Machine-learning estimates for real and hypothetical materials (not simulated directly):

compound	symmetry	theory	estimated band gap E_g [eV]
RbNa2AgBr4	Cmcm	ML-HSE06	4.11
K2Na3In4I9	I4/mmm	ML-HSE06	1.93
CeCdV2O8	I-4m2	ML-HSE06	3.33
As2Si2O7	Fd-3m	ML-HSE06	4.72
Sr11GaSb9	Iba2	ML-HSE06	1.32
ZrTaIr2GeSb	P-4m2	ML-HSE06	1.45
BaP2O6	C2/c	ML-HSE06	7.48
LiCu2PO4	Pmn2_1	ML-HSE06	2.91
Ce2Ac2O7	Fd-3m	ML-HSE06	3.89
Al4Sb3N	P-43m	ML-HSE06	0.00
ordered MgSn0.25Ge2.75Te2Se4	C2/c	ML-HSE06	0.48
Si12H10	P2_1/c	ML-HSE06+D3	2.51
YScS3	P21/m	ML-HSEsol	2.05
C16H12CuN8	C2/c	ML-HSE06	3.73
Pu3Tl4CdGa12Fe23O32	P1	ML-HSE06	0.45
La2ZnCr2Te8	C2/m	ML-HSE06	0.00
HgGeTe2	R3m	ML-HSE06	0.31
La4O5Te	Pbcm	ML-HSE06	2.77
C15H15N3O2S	P-1	ML-HSE06	3.42
SrAc2U2MnO10	P1	ML-HSE06	2.78
RaGaBiO5	P2_1/m	ML-HSE06	2.31
Ba2YIr3O12	R-3m	ML-HSE06	0.08
BaCa2MoN4	P4	ML-DD-RSH-CAM with spin-orbit coupling	3.82
Fe9Te8Pd3Pb2S2	Pmm2	ML-HSE06	0.13